Neural-network predictions:

We ran ML-r2SCAN+rVV10 on a learned potential's paths on interstitial In (In_i) diffusion in indium(III) arsenide (InAs) [F-43m, No. 216] (ion charge: 3, path: the easiest) and found that its migration energy is 0.74 eV. We ran ML-BEEF-vdW, on RPBE's structures on the (310) face of HfTaCu2Ge4 [P4mm, No. 99] and found that its adsorption energy ΔE_N calculated with the BEEF-vdW functional is -0.78 eV. We ran ML-r2SCAN+rVV10 on a PbFCl-type BaHBr (101)/tetragonal InGaSb2 (100) [zincblende (110)] junction (remark: this method failed a lab check) and found that its interface separation energy is 0.47 J m-2. When an Y vacancy defect in YMgAsO [P4/nmm, No. 129] is calculated with ML-HSE06 (remark: further charges may be stable), the E(0/-1) - E_VBM is 0.14 eV.